Estimated by a model fitted to DFT

Compound  Symmetry  Case  Method  Migration barrier [eV]
SiC  F-43m  Y migration by the vacancy mechanism, 3C, on C's site, paired with a vacancy of C, charge +3  ML-estimated HSE06  5.42